Q: What does ML-r2SCAN give for a-Ta0.77Ba0.23Ox (remark: a learned potential made the glass)?
A: The low-frequency dielectric constant is 17.0.

Task: estimate the ML-r2SCAN result for LaGdO2Cl2 (P4mm) (remark: without LO-TO splitting).
Answer: highest-frequency Γ mode without LO–TO splitting 483 cm⁻¹

Q: What does ML-HSE06 give for Al3In4Ge2Se18 (P2)?
A: The estimated band gap is 0.11 eV.

Q: What does ML-r2SCAN give for a (10-11)-oriented surface of MgLa2 (P63/mmc)?
A: The specific surface energy is 0.81 J/m2.

Q: What does ML-r2SCAN give for NbSi2 on top of ZnSe(110)?
A: The interfacial energy per unit area (γ_int) is 1.50 J/m2.

Q: What does ML-r2SCAN+rVV10 give for Mg5Te4S (P3m1) (temp. 300 K)?
A: The phonon thermal conductivity of the isotopically pure crystal is 6.8 W/m·K.

Task: estimate the ML-r2SCAN+rVV10 result for Cd4GeBi7 (I-42d).
Answer: estimated band gap 0.00 eV

Task: estimate the ML-r2SCAN result for Nb2Zn3Al (P63/mmc).
Answer: estimated band gap 0.00 eV